Properties predicted by machine learning for possibly hypothetical materials

ML-DD-RSH-CAM gives a lithium atom occupying a magnesium lattice site in Ba2 C6 Mg1 N6 O6 (R-3) (remark: further charges may be stable) a (-/0) defect level above the top of the valence band of 1.68 eV.
ML-r2SCAN with HSE06 band edges predicts that Pd on Mg's site in MgS (F-43m) (remark: further charges may be stable) has a (-/0) defect level above the top of the valence band of 2.75 eV.
ML-r2SCAN with HSE06 band edges predicts that a lead atom occupying a bismuth lattice site in Bi2 Cu1 K1 S4 (Cmc21) (remark: further charges may be stable) has a (-/0) defect level above the top of the valence band of 0.12 eV.
ML-HSE06 gives N on O's site in BaZrO3 (I4/mcm) (remark: further charges may be stable) a (-/0) defect level above the top of the valence band of 1.88 eV.
ML-DD-RSH-CAM gives an aluminum atom occupying an oxygen lattice site in O2 Sn1 (Pbcn) (remark: further charges may be stable) a (-/0) defect level above the top of the valence band of 4.46 eV.
ML-HSE06 predicts that a vacant oxygen site in La1 Li1 O2 (P21/c) (remark: further charges may be stable) has a (-/0) defect level above the top of the valence band of 4.76 eV.
ML-r2SCAN with HSE06 band edges predicts that a vacant tellurium site in Al2 Cu1 S2 Te1 (I-4m2) (remark: further charges may be stable) has a (-/0) defect level above the top of the valence band of 1.23 eV.
ML-r2SCAN with HSE06 band edges gives a tin atom occupying an indium lattice site in Ca1 F5 In1 (C2/c) (remark: further charges may be stable) a (-/0) defect level above the top of the valence band of 5.95 eV.
ML-r2SCAN with HSE06 band edges predicts that F on O's site in ZnSb2O4 (P42/mbc) (remark: further charges may be stable) has a (-/0) defect level above the top of the valence band of 3.37 eV.
ML-HSE06 gives a vacant phosphorus site in Al1 P1 Se1 (Pnma) (remark: further charges may be stable) a (-/0) defect level above the top of the valence band of 0.96 eV.
ML-DD-RSH-CAM predicts that Li on Zn's site in Ba2ZnMoO6 (Fm-3m) (remark: further charges may be stable) has a (-/0) defect level above the top of the valence band of 1.37 eV.
ML-r2SCAN with HSE06 band edges gives an aluminum atom occupying a titanium lattice site in O4 Sn1 Ti1 (I41md) (remark: further charges may be stable) a (-/0) defect level above the top of the valence band of 0.60 eV.
ML-HSE06 predicts that a vacant oxygen site in Mo1 O4 Sr1 (Cmcm) (remark: further charges may be stable) has a (-/0) defect level above the top of the valence band of 5.53 eV.
ML-r2SCAN with HSE06 band edges gives a rhodium atom occupying a tantalum lattice site in O4 Ta1 Y1 (P2/c) (remark: further charges may be stable) a (-/0) defect level above the top of the valence band of 2.08 eV.
ML-DD-RSH-CAM gives a lithium atom occupying a calcium lattice site in Ca3 O1 Sn1 (Pm-3m) (remark: further charges may be stable) a (-/0) defect level above the top of the valence band of 0.00 eV.
ML-HSE06 predicts that Si on As's site in MgSnAs2 (I-42d) (remark: further charges may be stable) has a (-/0) defect level above the top of the valence band of 0.48 eV.
ML-r2SCAN with HSE06 band edges gives a nitrogen atom occupying an oxygen lattice site in Ag1 O2 Sc1 (R-3m) (remark: further charges may be stable) a (-/0) defect level above the top of the valence band of 1.14 eV.
ML-r2SCAN with HSE06 band edges gives a lithium atom occupying a calcium lattice site in Ca3 Mn1 O4 (Pmn21) (remark: further charges may be stable) a (-/0) defect level above the top of the valence band of 1.06 eV.
ML-r2SCAN with HSE06 band edges gives strontium on the lutetium site in Sr2LuNbO6 double perovskite (remark: further charges may be stable) a (-/0) defect level above the top of the valence band of 1.00 eV.
ML-r2SCAN+rVV10 with HSE06 band edges gives arsenic on the sulfur site in As1 P1 S4 (P-1) (remark: further charges may be stable) a (-/0) defect level above the top of the valence band of 1.60 eV.
ML-r2SCAN with HSE06 band edges gives a vacant lithium site in Li1 S1 Tl1 (R-3m) (remark: further charges may be stable) a (-/0) defect level above the top of the valence band of 0.07 eV.
ML-HSE06 predicts that a mercury atom occupying a scandium lattice site in Ca1 O6 Sc2 Ti1 (R3) (remark: further charges may be stable) has a (-/0) defect level above the top of the valence band of 1.29 eV.
ML-r2SCAN with HSE06 band edges gives a carbon atom occupying a phosphorus lattice site in Mg1 N1 P1 Si1 (Cc) (remark: further charges may be stable) a (-/0) defect level above the top of the valence band of 0.66 eV.
ML-HSE06 predicts that a vanadium atom occupying a copper lattice site in Cu1 Li1 Mg1 S4 Si1 (P21) (remark: further charges may be stable) has a (-/0) defect level above the top of the valence band of 3.23 eV.
ML-DD-RSH-CAM gives a lithium atom occupying a magnesium lattice site in Ge1 Mg1 N2 (Pna21) (remark: further charges may be stable) a (-/0) defect level above the top of the valence band of 1.51 eV.
ML-r2SCAN with HSE06 band edges predicts that Li on Zn's site in Cu2ZnGeSe2S2 (Pmn21) (remark: further charges may be stable) has a (-/0) defect level above the top of the valence band of 0.05 eV.
ML-HSE06 predicts that tin on the indium site in In2 O4 Sn1 (Fd-3m) (remark: further charges may be stable) has a (-/0) defect level above the top of the valence band of 1.86 eV.
ML-HSE06 predicts that a potassium atom occupying a barium lattice site in Ba1 Mg2 P2 (P-3m1) (remark: further charges may be stable) has a (-/0) defect level above the top of the valence band of 0.02 eV.
ML-r2SCAN with HSE06 band edges predicts that Sb on Te's site in Sr3Te2O9 (P63/mmc) (remark: further charges may be stable) has a (-/0) defect level above the top of the valence band of 1.29 eV.
ML-r2SCAN with HSE06 band edges gives V on Fe's site in CdFe2Te4 (Pmn21) (remark: further charges may be stable) a (-/0) defect level above the top of the valence band of 0.99 eV.
ML-DD-RSH-CAM predicts that a hydrogen interstitial in O9 Pt2 Ra5 (P321) (remark: further charges may be stable) has a (-/0) defect level above the top of the valence band of 2.99 eV.
ML-r2SCAN with HSE06 band edges gives a lithium atom occupying a strontium lattice site in K2 O12 P4 Sr1 (I-4) (remark: further charges may be stable) a (-/0) defect level above the top of the valence band of 2.09 eV.